# Neural-network predictions for possibly hypothetical materials (not calculations)

* WRh3(110) slab in Fm-3m: ML-r2SCAN adsorption energy of NH3 by r2SCAN -1.14 eV
* MnRuAl2(001) slab in P4/mmm: ML-r2SCAN work function 3.70 eV
* H21C11N7O3 in Fdd2: ML-r2SCAN+rVV10 shear modulus 6.8 GPa
* NaZnAl2N3 in P21/c, (101) surface: ML-r2SCAN ionization energy 3.53 eV
* BiP2OF7 in Imm2: ML-r2SCAN static dielectric constant 6.13
* CsNaTiNi3O6 in P-1: ML-r2SCAN electronic permittivity 4.46
* Ag2CdZrS4 in P2/m: ML-r2SCAN+rVV10 hole mass 0.48 m_e
* crystalline Ir3Ag–ZrO2 interface: ML-r2SCAN (remark: a learned potential made the glass; this method failed a lab check) effective work function 4.80 eV
* SrAu2GaSe4 in Pnn2: ML-r2SCAN+rVV10 bulk modulus 43.9 GPa
* P213 CoSi(110) on F-43m CdS(111)A: ML-r2SCAN+rVV10 with HSE06 band edges (remark: this method failed a lab check) electron barrier 0.40 eV
* junction between In0.5625Al0.4375As0.875Sb0.125 and InSb, (001) orientation, at the in-plane lattice constant of In0.4375Ga0.5625Sb: ML-HSE06+SOC (remark: this method failed a lab check) electron barrier from the first layer into the second 0.29 eV
* YbPd2 in Fd-3m: ML-PBEsol+SOC phonon-limited resistivity at 300 K 21.4 μΩ cm
* FrNiP3O9 in R32: ML-r2SCAN+U shear modulus 32.3 GPa
* Mn3AlGa3CN8 in P4/mmm, (211) surface: ML-r2SCAN surface energy 1.24 J/m²
* amorphous Ge54Al35Ta11 oxide: ML-r2SCAN (remark: a learned potential made the glass) predicted gap with tail states 3.73 eV
* amorphous Te-In-Ge (27 at.% In and 21 at.% Ge, balance Te): ML-r2SCAN with HSE06's shift (remark: a learned potential made the glass; this method failed a lab check) predicted Tauc gap 0.52 eV
* amorphous aluminum silicon yttrium oxide (Al0.54Si0.24Y0.22O1.62): an ML model of a learned potential density 3.31 g/cm³
* P-3m1 CaMg2N2(10-11) on R-3c Al2O3(11-23): ML-r2SCAN+rVV10 with HSE06 band edges valence offset (film less substrate) 3.37 eV
* hexagonal NbN(10-10)/CaGe2O5(100): ML-r2SCAN+rVV10 (remark: this method failed a lab check) work of separation 0.94 J/m²
* RbCO2N4 in C2/c, temperature: 300: ML-r2SCAN mean lattice thermal conductivity with one isotope of each element at 300 K by the Boltzmann equation in r2SCAN 0.95 W/(m K)
* amorphous zinc tantalum tungsten tellurium oxide (Zn0.29Ta0.27W0.23Te0.21O2.075): ML-r2SCAN+rVV10 (remark: a learned potential made the glass) density 6.31 g/cm³
* Cs2CrO4 in Pnma: ML-r2SCAN (remark: without LO-TO splitting) highest zone-center phonon 944 cm⁻¹
* amorphous tantalum titanium silicon oxide (Ta0.65Ti0.28Si0.07O2.325): ML-r2SCAN with HSE06's shift (remark: a learned potential made the glass; this method failed a lab check) predicted Tauc gap 4.40 eV
* K2Cd2Te2Se in C2/m: ML-r2SCAN+rVV10 hole mass 0.81 m_e